Estimated by a model fitted to DFT

Q: What does estimated HSE06 give for a Fe–Be defect pair ($\mathrm{Fe_{i}}$–$\mathrm{Be_{i}}$) in Si (remark: shallow levels aren't counted)?
A: The trap level E$_t$ − E$_v$ (+2/+1) is 0.02 eV.